Estimated by a model fitted to DFT

ML-r²SCAN+rVV10 run on SiGe(110) (F-43m)/AlAs(100) (F-43m) interface finished: work of separation = 2.1 J m⁻²